Crystal  Functional  Conduction band step from the substrate to the film [eV]
monoclinic SrGeO3(100) with a trigonal MgBr2(0001) overlayer  ML-r2SCAN+rVV10 with HSE06 band edges  -0.50